| Crystal | Symmetry | Case | Theory | Remark | Result |
|---|---|---|---|---|---|
| N-Si-C glass (40 at.% Si and 13 at.% C, balance N, 2.741 g/cm3) | - | - | ML-r²SCAN | a learned potential made the glass | ε_s 8.6 |
| C7H6CuN5 | #4 | - | ML-HSE06 | - | predicted VBM–CBM gap 3.12 eV |
| La2Sb/GaAs(001) interface | - | - | ML-r²SCAN | - | energy per unit interface area -1.44 J/m² |
| Al5Hf | #10 | (011)-oriented surface | ML-r²SCAN | - | workfunction 4.23 eV |
| BiGe2In | #147 | - | ML-r2SCAN+rVV10 | - | E_form 0.10 eV atom⁻¹ |
| AlGa2Na3O9W | #136 | - | ML-r²SCAN | - | high-frequency dielectric constant ε_∞ (r2SCAN) 3.66 |
| HfS3(001)/6H SiC(0001)B heterojunction | - | - | ML-r2SCAN+rVV10 with HSE06 band edges | - | valence band lineup (HfS3 measured from SiC) -0.60 eV |
| RuIrPd2 | R3m | - | ML-r²SCAN | - | ω_p 6.65 eV |